ML-r²SCAN+rVV10 gives RuAl(110) on Mo2N(100) (anti-anatase structure) (remark: this method failed a lab check) an ideal work of separation of 3.88 J/m2.
ML-r²SCAN+rVV10 gives Al3Sc(111) on top of CoSi2(111) (remark: this method failed a lab check) an ideal work of separation of 2.78 J/m2.
ML-r²SCAN+rVV10 gives Os(0001) on top of SnO2(100) (remark: this method failed a lab check) an ideal work of separation of 2.21 J/m2.
ML-r²SCAN+rVV10 gives K(110) on top of MgGa2O4(001) (remark: this method failed a lab check) an ideal work of separation of 0.50 J/m2.
ML-r²SCAN+rVV10 predicts that Pd(001) on Zr-ended Zr2SnC(0001) (211 MAX structure) (remark: this method failed a lab check) has an ideal work of separation of 5.51 J/m2.
ML-r²SCAN+rVV10 predicts that Cu(001) on top of CaF2(110) (remark: this method failed a lab check) has an ideal work of separation of 0.53 J/m2.
ML-r²SCAN+rVV10 predicts that Fe(110) on LiF(001) (rock salt structure) (remark: this method failed a lab check) has an ideal work of separation of 0.40 J/m2.
ML-r²SCAN+rVV10 gives Rh(111) on top of Si-terminated Ti3SiC2(0001) (remark: this method failed a lab check) an ideal work of separation of 4.99 J/m2.
ML-r²SCAN+rVV10 predicts that Tl(0001) on top of LaOBr(001) (remark: this method failed a lab check) has an ideal work of separation of 0.26 J/m2.
ML-r²SCAN+rVV10 predicts that Rh(111) on top of O-terminated PtCoO2(0001) (remark: this method failed a lab check) has an ideal work of separation of 3.21 J/m2.
ML-r²SCAN+rVV10 predicts that Bi(0001) on top of Ni2Si(210) (remark: this method failed a lab check) has an ideal work of separation of 1.23 J/m2.
ML-r²SCAN+rVV10 gives Cu(111) on ReB2(11−20) (rhenium diboride structure) (remark: this method failed a lab check) an ideal work of separation of 4.01 J/m2.